Zr2TiV2Co2Sb4 (P1, #1) by ML-DFT-r2SCAN -> maximum shear piezoelectric charge constant 13.4 pC/N